* FrCs7Cd4C8O24 (R-3m): ML-r²SCAN bulk modulus 43 GPa
* Na2Au2P2S6 (C2), Na vacancy (V(Na)), in the growth that favours it most: ML-r2SCAN with HSE06 band edges (remark: further charges may be stable) formation energy with Fermi level in mid gap 0.0 eV
* bilayer TaNiTe5: ML-r2SCAN+rVV10 (remark: this method failed a lab check) work of separation 0.35 J/m²
* Hg2GeTe4 (I-4): ML-r²SCAN mean linear thermal expansion at 300 K 11 ppm/K
* TlV5Se8 (C2/m): ML-r2SCAN+D4 bulk modulus 57 GPa
* La4Zr3O12 (P1), Nb-on-Zr substitution (Nb(Zr)), in the growth that favours it most: ML-r2SCAN with HSE06 band edges (remark: further charges may be stable) formation energy with Fermi level in mid gap -0.2 eV
* Si0.84375Ge0.15625/Si0.28125Ge0.71875 on Si(001): ML-HSE06 + spin-orbit coupling (remark: this method failed a lab check) electron barrier from the first layer into the second 0.2 eV
* a-Sn0.48Zn0.23Si0.15Al0.14O1.7: ML-r²SCAN (remark: a learned potential made the glass) static dielectric constant 12